Task: estimate the ML-r²SCAN result for GaSnAu14 (Amm2).
Answer: resistivity times mean free path along best axis 12 ×10⁻¹⁶ Ω m²

Q: What does ML-r²SCAN give for ZnSi2Ga3 (Cm)?
A: The resistivity times mean free path along best axis is 13 ×10⁻¹⁶ Ω m².

Q: What does ML-r2SCAN+rVV10 give for ZrNbTe4 (Pm)?
A: The resistivity times mean free path along best axis is 20 ×10⁻¹⁶ Ω m².

Q: What does ML-r2SCAN+rVV10 give for RhScSe4 (C2/m)?
A: The resistivity times mean free path along best axis is 18 ×10⁻¹⁶ Ω m².

Task: estimate the ML-r²SCAN result for Zn2Co2Cr (I4/mmm).
Answer: resistivity times mean free path along best axis 12 ×10⁻¹⁶ Ω m²

Q: What does ML-r2SCAN+rVV10 give for Co2TeSe4 (Pbam)?
A: The resistivity times mean free path along best axis is 25 ×10⁻¹⁶ Ω m².

Task: estimate the ML-r²SCAN result for BiRh2Y5 (I4/mcm).
Answer: resistivity times mean free path along best axis 26 ×10⁻¹⁶ Ω m²

Q: What does ML-r²SCAN give for TaSn2 (I4/mmm)?
A: The resistivity times mean free path along best axis is 13 ×10⁻¹⁶ Ω m².

Task: estimate the ML-r²SCAN result for AgNi8Ba3 (R3m).
Answer: resistivity times mean free path along best axis 23 ×10⁻¹⁶ Ω m²

Q: What does ML-r2SCAN+rVV10 give for Bi8Ni3La4 (P-4m2)?
A: The resistivity times mean free path along best axis is 14 ×10⁻¹⁶ Ω m².

Task: estimate the ML-r²SCAN result for Mo4Al2V5 (C2/m).
Answer: resistivity times mean free path along best axis 12 ×10⁻¹⁶ Ω m²

Q: What does ML-r²SCAN give for CrHfSi (P4/nmm)?
A: The resistivity times mean free path along best axis is 15 ×10⁻¹⁶ Ω m².